Machine-learning estimates, not calculations

## monoclinic HfO2, Si-on-Hf substitution adjacent to a Sc-on-Hf substitution (Si_Hf–Sc_Hf)
ML-predicted DFT-HSE06 results
remark: shallow levels aren't counted
charge-state transition level (0/-) referenced to the VBM: 0.98 eV